Surrogate-model predictions

With ML-r2SCAN+rVV10, we obtain for Zn(0001)/Ti-terminated Ti₂GaC(0001) (remark: this method has passed no lab check, and failed one on pairs that react) an interface separation energy of 3.52 J m-2.

Calculations on NiSi₂(111) on top of Ca₂SnO₄(010) with ML-r2SCAN+rVV10 (remark: this method failed a lab check: work of separation) yield a work of separation per unit area of 2.13 J m-2.

With ML-r2SCAN+rVV10, we obtain for PrH₂(111) on top of tetragonal YSi₂(001) a work of separation per unit area of 1.61 J m-2.

Calculations on Ti₅Si₃(0001) on top of LiPd(0001) with ML-r2SCAN+rVV10 yield a work of separation per unit area of 3.83 J m-2.

Calculations on NbRuSb(100) on top of Te(101̄0) with ML-r2SCAN+rVV10 yield a work of separation per unit area of 1.87 J m-2.

With ML-r2SCAN+rVV10, we obtain for FeSn(101̄0) on top of Si(100) (remark: this method failed a lab check: work of separation) a work of separation per unit area of 2.12 J m-2.

Calculations on TaN(101̄0) (P6̄m2) on top of PtP₂(100) with ML-r2SCAN+rVV10 (remark: this method failed a lab check: work of separation) yield a work of separation per unit area of 1.37 J m-2.

Calculations on NbGa₃(112) on top of MgPd(110) with ML-r2SCAN+rVV10 yield a work of separation per unit area of 2.59 J m-2.

With ML-r2SCAN+rVV10, we obtain for WP₂(111) on top of Al(111) a work of separation per unit area of 2.26 J m-2.

Calculations on BaF₂(111) on top of SrH₂(001) with ML-r2SCAN+rVV10 yield a work of separation per unit area of 0.54 J m-2.

Calculations on CaIn₂P₂(101̄2) on top of Sr₃Ti₂O₇(001) with ML-r2SCAN+rVV10 yield a work of separation per unit area of 0.99 J m-2.

With ML-r2SCAN+rVV10, we obtain for Ti₅Al₂C₃(0001) on top of SrO(100) (remark: this method failed a lab check: work of separation) a work of separation per unit area of 0.86 J m-2.

Calculations on V₆Si₅(110) on top of TaRu(101) with ML-r2SCAN+rVV10 yield a work of separation per unit area of 4.38 J m-2.

With ML-r2SCAN+rVV10, we obtain for Ni₃C(101̄4) on top of Ta₃Al₂C(100) a work of separation per unit area of 5.1 J m-2.

With ML-r2SCAN+rVV10, we obtain for TaN(101̄1) (P6̄2m) on top of K(100) a work of separation per unit area of 0.92 J m-2.

With ML-r2SCAN+rVV10, we obtain for Cr(110) on top of Sr₂In₂O₅(100) (remark: this method failed a lab check: work of separation) a work of separation per unit area of 3.42 J m-2.

With ML-r2SCAN+rVV10, we obtain for P-31c Ti3O(0001) on P63/mmc BN(0001) (remark: this method failed a lab check: work of separation) a work of separation per unit area of 0.5 J m-2.

With ML-r2SCAN+rVV10, we obtain for Ni(110) on top of Th₃P₄(110) (remark: this method failed a lab check: work of separation) a work of separation per unit area of 3.38 J m-2.

With ML-r2SCAN+rVV10, we obtain for ScSe(100) on top of PbCl₂(001) (remark: this method failed a lab check: work of separation) a work of separation per unit area of 0.52 J m-2.

With ML-r2SCAN+rVV10, we obtain for Pm-3m NiAl(110) on Pnma MoO3(100) (remark: this method failed a lab check: work of separation) a work of separation per unit area of 1.15 J m-2.

Calculations on PdCu₃(110) on top of TmTl(100) with ML-r2SCAN+rVV10 yield a work of separation per unit area of 3.47 J m-2.

With ML-r2SCAN+rVV10, we obtain for Pm-3m CoAl(100) on Fm-3m YPo(100) a work of separation per unit area of 2.97 J m-2.

Calculations on α-W(110) on top of ErMg(110) with ML-r2SCAN+rVV10 yield a work of separation per unit area of 3.39 J m-2.

With ML-r2SCAN+rVV10, we obtain for Dy(0001) on top of Ru₇B₃(112̄0) a work of separation per unit area of 4.6 J m-2.

Calculations on TiSi₂(001) (Fddd) on top of AlAs(111)A with ML-r2SCAN+rVV10 (remark: this method failed a lab check: work of separation) yield a work of separation per unit area of 1.54 J m-2.

Calculations on ZrRh₃(100) on top of Ru(0001) with ML-r2SCAN+rVV10 yield a work of separation per unit area of 4.77 J m-2.

Calculations on PdSb₂(111) on top of PtSn₂(111) with ML-r2SCAN+rVV10 yield a work of separation per unit area of 2.01 J m-2.

With ML-r2SCAN+rVV10, we obtain for Ga(111) on top of Ag(100) a work of separation per unit area of 1.89 J m-2.

Calculations on TiSi(110) on top of tetragonal YSi₂(101) with ML-r2SCAN+rVV10 yield a work of separation per unit area of 2.28 J m-2.

Calculations on NaHoS₂(101̄4) on top of PrN(100) with ML-r2SCAN+rVV10 yield a work of separation per unit area of 0.91 J m-2.

Calculations on MnO₂(100) on top of MnTiO₃(0001) with ML-r2SCAN+rVV10 yield a work of separation per unit area of 0.94 J m-2.

Calculations on Pd(111) on top of In₂O₃(100) with ML-r2SCAN+rVV10 (remark: this method failed a lab check: work of separation) yield a work of separation per unit area of 1.75 J m-2.